{"compound": "As22Se78 glass (at.%)", "method": "ML-r2SCAN with HSE06's shift", "remark": "a learned potential made the glass; this method failed a lab check", "estimated Tauc gap [eV]": 1.5}